Machine-learning estimates, not calculations

rhombohedral InSe(0001) on top of cubic BAs(110)
functional: ML-estimated r²SCAN+rVV10
work of interfacial separation: 0.27 J/m²

Na2O(110) (antifluorite structure) with a Pt3Sn(111) overlayer
functional: ML-estimated r²SCAN+rVV10
remark: this method failed a lab check: a work of adhesion's change between two substrates
work of separation (WoS): 1.16 J/m²